These notes report only estimates from a machine-learned model of what the named methods would give, not calculations or measurements. Some random noise has been added.

In this work, the pair dissociation energy (energy needed to split the neutral pair into isolated neutral defects) for a pair of adjacent defects in bixbyite In2O3 comprising Ca substituting for In and Te on the O sublattice at the surrogate HSE06 level is 1.46 eV.
The surrogate HSE06 result for the binding energy (energy released when two neutral defects form a neutral pair) of C at an interstitial site directly beside a single Si atom replacing O in hexagonal La2O3 is 1.83 eV.
If you need the defect-defect binding energy for the nearest-neighbour configuration of an adsorbed Fe atom and one Fe atom adsorbed on the sheet in monolayer WS2 (remark: all defects neutral), surrogate HSE06 gives 1.57 eV.
The surrogate HSE06 number for the pairwise binding energy of a pair of adjacent defects in BeO comprising N on the O sublattice and substitutional H on the O site (remark: all defects neutral) is 0.9 eV.
Surrogate HSE06 predicts the binding energy (separated minus paired, all defects neutral) for the Sb_Ge substitutional defect adjacent to the C-on-O substitution in quartz-type GeO2 to be 3.4 eV.
Surrogate HSE06 binding energy (separated minus paired, all defects neutral) for a single Cl interstitial and Hf on the Ca sublattice in adjacent positions in the fluorite CaF2 lattice: about 7.7 eV.
